Estimated by a model fitted to DFT

[estimated HSE06] ferroelectric orthorhombic HfO2, first-neighbour pair formed by one In atom in place of a host Hf atom and O at an interstitial site (remark: shallow levels aren't counted): +1/-1 charge-state transition energy above the VBM = 1.21 eV
[ML-predicted HSE06] argutite (GeO2), vacant Ge site beside a Be_Ge substitution (remark: shallow levels aren't counted): position of the -2/-3 level above the VBM = 2.19 eV